Output of a DFT surrogate for real and hypothetical materials:

* KBaZr2Te6N11 (P63/m): ML-r2SCAN (remark: without LO-TO splitting) highest phonon wavenumber at q = 0 (without LO–TO splitting) 1223 1/cm
* Li3Ho4F15 (Pmma): ML-r2SCAN (remark: without LO-TO splitting) highest phonon wavenumber at q = 0 (without LO–TO splitting) 572 1/cm
* Ba3InLaSe6 (R-3c): ML-r2SCAN+rVV10 (remark: without LO-TO splitting) highest phonon wavenumber at q = 0 (without LO–TO splitting) 194 1/cm
* CdK2O4Zr (Fmm2): ML-r2SCAN (remark: without LO-TO splitting) highest phonon wavenumber at q = 0 (without LO–TO splitting) 654 1/cm
* AgPbGaF6 (P-31c): ML-r2SCAN+U (remark: without LO-TO splitting) highest phonon wavenumber at q = 0 (without LO–TO splitting) 497 1/cm
* K2WOCl5 (I4mm): ML-r2SCAN+U (remark: without LO-TO splitting) highest phonon wavenumber at q = 0 (without LO–TO splitting) 804 1/cm
* AlO4V (Cmcm): ML-HSE06 (remark: without LO-TO splitting) highest phonon wavenumber at q = 0 (without LO–TO splitting) 1014 1/cm
* BiFrLi2 (Pmmn): ML-PBEsol+U (remark: without LO-TO splitting) highest phonon wavenumber at q = 0 (without LO–TO splitting) 376 1/cm